ML estimates for materials that may not exist (not simulated directly)

ML-r²SCAN+rVV10 run on amorphous Bi31Te69 (remark: a learned potential made the glass) finished: per-atom formation energy = -0.07 eV atom⁻¹
ML-r²SCAN+rVV10 run on amorphous Se-Ge-In-Sn (19 at.% Ge, 16 at.% In and 5 at.% Sn, balance Se) (remark: a learned potential made the glass) finished: per-atom formation energy = -0.35 eV atom⁻¹
ML-r²SCAN+rVV10 run on amorphous Nb80Bi20 oxide (remark: a learned potential made the glass) finished: per-atom formation energy = -2.63 eV atom⁻¹
ML-r²SCAN+rVV10 run on amorphous Sn75P13Al8W4 oxide (remark: a learned potential made the glass) finished: per-atom formation energy = -1.93 eV atom⁻¹
ML-r²SCAN+rVV10 run on amorphous Al36Si36Ti21B7 oxide (remark: a learned potential made the glass) finished: per-atom formation energy = -3.06 eV atom⁻¹
ML-r²SCAN+rVV10 run on amorphous In-H (34 at.% H, balance In, density 2.090 g/cm³) (remark: a learned potential made the glass) finished: per-atom formation energy = 0.05 eV atom⁻¹
ML-DFT (r2SCAN) run on amorphous Ge-W-B-P (23 at.% W, 10 at.% B and 3 at.% P, balance Ge) (remark: a learned potential made the glass) finished: per-atom formation energy = 0.28 eV atom⁻¹
ML-r²SCAN+rVV10 run on amorphous hafnium silicon yttrium lanthanum oxide (Hf0.47Si0.29Y0.14La0.1O1.88) (remark: a learned potential made the glass) finished: per-atom formation energy = -3.54 eV atom⁻¹
ML-r²SCAN+rVV10 run on amorphous Zr27P26Fe24Si23 oxide (remark: a learned potential made the glass) finished: per-atom formation energy = -2.87 eV atom⁻¹
ML-r²SCAN+rVV10 run on amorphous Se-As-Ge (22 at.% As and 22 at.% Ge, balance Se) (remark: a learned potential made the glass) finished: per-atom formation energy = -0.12 eV atom⁻¹
ML-r²SCAN+rVV10 run on amorphous aluminum silicon zirconium oxide (Al0.43Si0.36Zr0.21O1.785) (remark: a learned potential made the glass) finished: per-atom formation energy = -3.19 eV atom⁻¹
ML-r²SCAN+rVV10 run on amorphous zinc gallium tin aluminum oxide (Zn0.45Ga0.23Sn0.19Al0.13O1.37) (remark: a learned potential made the glass) finished: per-atom formation energy = -1.94 eV atom⁻¹